Values estimated by a neural network.

Calculations on O on N's site in C10H10N2S6Zn (space group C2/c) with ML-DFT-HSE06 (remark: further charges may be stable) yield a (-/0) charge transition level above the VBM of 2.61 eV.